Approximate values from a learned model for possibly hypothetical materials:

LaScO3/SrHfO3 heterojunction, strained to Ba0.5Pb0.5ZrO3 (001) / an ML model of a dielectric-dependent hybrid + spin-orbit coupling (remark: this method failed a lab check) / hole barrier from the first layer into the second 0.5 eV
BiInO3/LaIn0.5Lu0.5O3 on CaSnO3(001) / an ML model of a dielectric-dependent hybrid + spin-orbit coupling (remark: this method failed a lab check) / hole barrier from the first layer into the second 0.5 eV
β-Al1.25Ga0.75O3/β-Ga2O3 on β-Al0.25Ga1.75O3(010) / an ML model of a dielectric-dependent hybrid + spin-orbit coupling (remark: this method failed a lab check) / hole barrier from the first layer into the second -0.1 eV
LaScO3/AgSbO3 heterojunction, strained to SrHf0.5Ti0.5O3 (001) / an ML model of a dielectric-dependent hybrid + spin-orbit coupling (remark: this method failed a lab check) / hole barrier from the first layer into the second -0.7 eV
NaSbO3/Ba0.5Sr0.5TiO3 on LaScO3(001) / an ML model of a dielectric-dependent hybrid + spin-orbit coupling (remark: this method failed a lab check) / hole barrier from the first layer into the second -0.8 eV
LaAlxSc1−xO3 (x = 0.5)/NaTaO3 heterojunction, strained to AgTaO3 (001) / an ML model of a dielectric-dependent hybrid + spin-orbit coupling (remark: this method failed a lab check) / hole barrier from the first layer into the second 0.2 eV
PbSnO3/AgTaO3 heterojunction, strained to Sr0.5Pb0.5Zr0.75Ti0.25O3 (001) / an ML model of a dielectric-dependent hybrid + spin-orbit coupling (remark: this method failed a lab check) / hole barrier from the first layer into the second 0.0 eV
β-(AlxGa1−x)2O3 (x = 0.75)/β-AlInxGa1−xO3 (x = 0.25) heterojunction, strained to β-Al0.25In0.25Ga1.5O3 (001) / an ML model of a dielectric-dependent hybrid + spin-orbit coupling (remark: this method failed a lab check) / hole barrier from the first layer into the second -0.1 eV